# Neural-network predictions

ML-r²SCAN+rVV10 with HSE06 band edges run on R-3m Bi2Te2Se(0001) on P-3m1 HfS2(0001), fit 2 finished: valence offset (film less substrate) = 1.30 eV
ML-r²SCAN+rVV10 with HSE06 band edges run on BeTe(110) on top of BaMgF4(010) finished: valence offset (film less substrate) = 6.19 eV
ML-r²SCAN+rVV10 with HSE06 band edges run on Si3Ge(112) [diamond structure (110)] on top of Si(100), coincidence cell 2 finished: valence offset (film less substrate) = 0.17 eV
ML-r²SCAN+rVV10 with HSE06 band edges run on BaSiO3(001) on top of BeO(0001)A finished: valence offset (film less substrate) = 0.25 eV